Estimated by a model fitted to DFT

| Formula | Theory | Remark | Result |
|---|---|---|---|
| LaPd3(100) on top of LuMg(110) | ML-estimated r2SCAN+rVV10 | - | work of separation per unit area 4.07 J/m² |
| InS(100) on top of NdPdBi(110) | ML-estimated r2SCAN+rVV10 | - | work of separation per unit area 0.91 J/m² |
| Fm-3m Rh(110) on P4/nmm BiOF(001) | ML-estimated r2SCAN+rVV10 | this method failed a lab check: work of separation | work of separation per unit area 1.01 J/m² |
| Ti6Ge5(110) on top of ZrMo2(111) | ML-estimated r2SCAN+rVV10 | - | work of separation per unit area 4.44 J/m² |
| P-31m CdAs2O6(10-12) on P4/mbm KAlF4(001) | ML-estimated r2SCAN+rVV10 | - | work of separation per unit area 0.35 J/m² |
| Sb(0001) on top of Hf(10-11) | ML-estimated r2SCAN+rVV10 | - | work of separation per unit area 1.93 J/m² |
| LaLuO3(100) on top of cubic CdS(110) | ML-estimated r2SCAN+rVV10 | - | work of separation per unit area 1.15 J/m² |
| LiF(100) on top of InGaN2(100) [wurtzite (11-20)] | ML-estimated r2SCAN+rVV10 | - | work of separation per unit area 0.47 J/m² |
| W5Si3(100) on top of Ba2ZrS4(001) | ML-estimated r2SCAN+rVV10 | this method failed a lab check: work of separation | work of separation per unit area 1.33 J/m² |
| Mo(110) on top of YGe3(010) | ML-estimated r2SCAN+rVV10 | - | work of separation per unit area 4.2 J/m² |
| Ti(0001) on MgAl2O4(001) (spinel structure) | ML-estimated r2SCAN+rVV10 | this method failed a lab check: a work of adhesion's change between two substrates | interface separation energy 1.57 J/m² |
| SrBi2Ta2O9(110) on top of GdNbO4(010) | ML-estimated r2SCAN+rVV10 | - | work of separation per unit area 0.9 J/m² |
| R3m NiS(11-20) on Pnma Sr2Si(100) | ML-estimated r2SCAN+rVV10 | this method failed a lab check: work of separation | work of separation per unit area 1.98 J/m² |
| I4/mmm TiAl3(001) on P-31m BaSb2O6(10-12) | ML-estimated r2SCAN+rVV10 | this method failed a lab check: work of separation | work of separation per unit area 2.43 J/m² |
| TaRu(110) on top of BaCO3(100) | ML-estimated r2SCAN+rVV10 | this method failed a lab check: work of separation | work of separation per unit area 1.01 J/m² |
| ZrB12(100) on top of Bi2Te2Se(0001) | ML-estimated r2SCAN+rVV10 | this method failed a lab check: work of separation | work of separation per unit area 0.72 J/m² |
| NiGe(101) on top of AsS2(100) | ML-estimated r2SCAN+rVV10 | this method failed a lab check: work of separation | work of separation per unit area 1.47 J/m² |
| In(101) deposited on ZrSiO4(100) | ML-estimated r2SCAN+rVV10 | this method failed a lab check: a work of adhesion's change between two substrates | interface separation energy 0.59 J/m² |
| tetragonal YSi2(103) on top of TiAl3(101) | ML-estimated r2SCAN+rVV10 | - | work of separation per unit area 2.69 J/m² |
| Ni3N(10-11) on top of NiSi(001) | ML-estimated r2SCAN+rVV10 | - | work of separation per unit area 4.34 J/m² |
| RbMnF3(100) on top of hexagonal MoTe2(0001) | ML-estimated r2SCAN+rVV10 | - | work of separation per unit area 0.35 J/m² |
| W2C(010) on top of Ag2O(110) | ML-estimated r2SCAN+rVV10 | this method failed a lab check: work of separation | work of separation per unit area 3.83 J/m² |
| Rh(001) deposited on zinc blende-structured SiC(110) | ML-estimated r2SCAN+rVV10 | this method failed its lab check | interface separation energy 4.21 J/m² |
| CoGa(111) on top of SrF2(111) | ML-estimated r2SCAN+rVV10 | this method failed a lab check: work of separation | work of separation per unit area 0.99 J/m² |